Machine-learning estimates, not calculations

ML-estimated r2SCAN+rVV10 predicts that hexagonal LiPd (10-10) on top of orthorhombic PdSi (111) has a W_sep of 3.53 J m⁻². ML-estimated r2SCAN+rVV10 gives cubic V (100) on top of cubic ScSb (100) a W_sep of 3 J m⁻². ML-estimated r2SCAN+rVV10 gives cubic RuSi (110) on top of cubic GaN (100) a W_sep of 3.86 J m⁻². ML-estimated r2SCAN+rVV10 predicts that rhombohedral Bi4Se3 (0001) on top of hexagonal Nb4AlC3 (0001) has a W_sep of 2.61 J m⁻². ML-estimated r2SCAN+rVV10 gives tetragonal ZrH2 (101) on top of orthorhombic SrNbO3 (010) a W_sep of 1.92 J m⁻². ML-estimated r2SCAN+rVV10 gives I41/amd YSi2(101) on Pm-3m Pd3Sn(110) a W_sep of 3.23 J m⁻². ML-estimated r2SCAN+rVV10 gives tetragonal CoSn2 (100) on top of monoclinic CoGe (001) a W_sep of 2.36 J m⁻². ML-estimated r2SCAN+rVV10 gives Pnma K2SO4(001) on Fm-3m PbS(111) a W_sep of 0.44 J m⁻². ML-estimated r2SCAN+rVV10 gives Pa-3 PdAs2(110) on P21/m TiS3(001) (remark: this method failed a lab check: work of separation) a W_sep of 0.42 J m⁻². ML-estimated r2SCAN+rVV10 gives tetragonal FePt (100) on top of hexagonal Nb2AlC (0001) a W_sep of 5.42 J m⁻². ML-estimated r2SCAN+rVV10 predicts that hexagonal Re (0001) on top of hexagonal PdTe (0001) has a W_sep of 3.03 J m⁻². ML-estimated r2SCAN+rVV10 gives hexagonal WSe2 (0001) on top of trigonal TiS2 (0001) a W_sep of 0.39 J m⁻². ML-estimated r2SCAN+rVV10 gives rhombohedral Ga2O3 (0001) on top of cubic K2Te (111) a W_sep of 0.74 J m⁻². ML-estimated r2SCAN+rVV10 gives cubic YPt3 (110) on top of tetragonal ZnGeAs2 (110) (remark: this method failed a lab check: work of separation) a W_sep of 3.14 J m⁻². ML-estimated r2SCAN+rVV10 predicts that hexagonal Cd (10-11) on top of cubic Ca (100) has a W_sep of 1.62 J m⁻². ML-estimated r2SCAN+rVV10 gives Ca(001) on Sr-ended SrZrO3(010) (orthorhombic perovskite structure) (remark: this method failed a lab check: a work of adhesion's change between two substrates) a W_sep of 0.7 J m⁻². ML-estimated r2SCAN+rVV10 gives cubic NiAl (110) on top of tetragonal CoPt (100) a W_sep of 3.47 J m⁻². ML-estimated r2SCAN+rVV10 predicts that Ir (001) on Ta-terminated TaN (0001) (ε-TaN structure) (remark: this method has passed no lab check, and failed one on pairs that react) has a W_sep of 7.17 J m⁻². ML-estimated r2SCAN+rVV10 gives cubic Ir2P (110) on top of orthorhombic SrNbO3 (010) a W_sep of 2.36 J m⁻². ML-estimated r2SCAN+rVV10 predicts that cubic ZrRh3 (110) on top of cubic BaMoO3 (100) has a W_sep of 2.82 J m⁻². ML-estimated r2SCAN+rVV10 gives Y(0001) on MgWO4(010) (wolframite structure) (remark: this method failed a lab check: a work of adhesion's change between two substrates) a W_sep of 2.32 J m⁻². ML-estimated r2SCAN+rVV10 predicts that I41/amd Mo2N(001) on Pm-3m NbIr3(110) has a W_sep of 4.21 J m⁻². ML-estimated r2SCAN+rVV10 gives cubic LiAlSi (110) on top of tetragonal MgGeP2 (001) a W_sep of 1.36 J m⁻². ML-estimated r2SCAN+rVV10 predicts that Cmcm DyCl3(010) on Fm-3m PbF2(110) has a W_sep of 0.21 J m⁻².